# ML estimates for known or invented materials (not calculations)

Crystal & Space group & Functional & Magnitude of the valence-band spin splitting [meV] \\
\hline
Li5AuF6 & No. 12 & ML-r2SCAN + SOC & 0.0 \\
KAgTc2O8 & P-3m1 & ML-r2SCAN + SOC & 0.0 \\